{"formula": "CaYTi4N7", "sg": "P-3", "xc": "ML-r²SCAN", "bulk modulus [GPa]": 181}
{"formula": "monocalcium aluminate", "sg": "P21/m", "case": "point defect N_O", "xc": "ML-HSE", "remark": "further charges may be stable", "(+1/0) thermodynamic transition level above the valence band edge [eV]": 0.9}